La₄Zn₃In₂Pd₄ (space group #119) by ML-DFT-r2SCAN => cohesive energy 3.87 eV/atom
LiNOF₄ (space group #9) by ML-r2SCAN+rVV10 => cohesive energy 3.23 eV/atom